crystal & space group & system & theory & remark & result \\
\hline
Cs3AgMo2O8 & No. 164 & (01-12) surface plane, from the bulk band edges & ML-HSE06 & - & ionisation energy 6.49 eV \\
Y2MnAl3IrPd & No. 6 & - & ML-r2SCAN & - & Drude plasma energy ħΩ_p 2.70 eV \\
junction between In0.25Al0.3125Ga0.4375N and Mg0.0625Cd0.25Zn0.6875O (substrate: GaN(0001)) & - & - & ML-HSE06+SOC & this method failed a lab check & VBO (In0.25Al0.3125Ga0.4375N − Mg0.0625Cd0.25Zn0.6875O) -0.11 eV \\
amorphous Ge43Sb30Te24Se3 & - & - & ML-r2SCAN with HSE06's shift & a learned potential made the glass; this method failed a lab check & predicted Tauc gap 0.27 eV \\
HgAl12Si4O27 & P-3 & - & ML-r2SCAN & - & ε_inf 3.26 \\
cubic thorium monotelluride (110) on top of hexagonal nickel antimonide (0001) & - & - & ML-r2SCAN+rVV10 & this method failed a lab check & work per unit area to separate the interface into two free surfaces 2.68 J m⁻² \\
In4Ga5Sn15Rh24 & No. 13 & - & ML-r2SCAN & - & predicted band gap E_g 0.00 eV \\
amorphous 58Bi2O3–42Ta2O5 (mol%) & - & - & ML-r2SCAN+rVV10 & a learned potential made the glass & mass per unit volume 8.41 g/cm³ \\